Neural-network predictions.

* tetragonal MoO2(100)/Ti2InN(0001) junction: ML-r2SCAN+rVV10 (remark: this method failed a lab check) work of separation 4.56 J/m²
* ThSe(100)/TaAs2(20-1) junction: ML-r2SCAN+rVV10 (remark: this method failed a lab check) work of separation 2.00 J/m²
* Cs2ZrCl6(110)/trigonal SiO2(10-10) junction: ML-r2SCAN+rVV10 (remark: this method failed a lab check) work of separation 0.82 J/m²
* Cmcm HfSi2(010) on F-43m ZrCoBi(110): ML-r2SCAN+rVV10 (remark: this method failed a lab check) work of separation 2.93 J/m²